We used a machine-learned model to estimate what the named method would give for every value below; these are not calculations or measurements. Some random noise has been added.

With the ML-estimated HSE06 functional, the pair binding energy for silicon containing a single vanadium interstitial and one Ag atom in place of a host Si atom as nearest neighbours (remark: all defects neutral) works out to 2.2 eV.
Note that the ML-estimated r2SCAN relaxed adhesion energy (work per area to split the interface, minimized over which surface keeps the impurity) for Ag(111) bonded to rhenium diboride-type ReB2(11-20) with a sheet density of 2.7e14 Ti atoms per cm² in between (remark: not checked against measurements) is 1.80 J/m2.
For reference, the ML-estimated r2SCAN segregation energy (energy change on moving the dopant from inside the semiconductor to its most stable interface site) for P substituting for Ge at an interface site in the Ru2Si (Co2Si type)/Ge(110) stack (remark: an idealized interface) is about -1.50 eV.
The pairing energy (isolated neutral defects minus neutral pair, positive if bound) for substitutional La and a single Nb interstitial in adjacent positions in the germanium lattice, according to ML-estimated HSE06, is about 2.2 eV.
[ML-estimated HSE06] The binding energy for a single Ag atom replacing Ge and Na on the Si sublattice on neighbouring sites in SiGe (remark: all defects neutral) is about 1.5 eV.
Q: What is the ML-estimated r2SCAN interfacial work of separation (both surfaces relaxed, impurity retained by the one that binds it more strongly) for Re(0001) on TaN-ended TaN(11-21) (ε-TaN structure) with 0.94 ML of Cr where the two meet (remark: not checked against measurements)? A: 4.7 J/m².
Modelling the first-neighbour pair formed by the P_Te substitutional defect and the Si-on-Te substitution in zinc-blende CdTe with ML-estimated HSE06, one finds that the pair stabilization energy (energy saved by combining two neutral defects into a neutral complex) is -0.1 eV.
Our ML-estimated r2SCAN estimate of the bulk-to-interface segregation energy for an extra Ru atom between lattice sites at the interface of Si(001) with an overlayer of AuCu (remark: an idealized interface) is -0.7 eV.
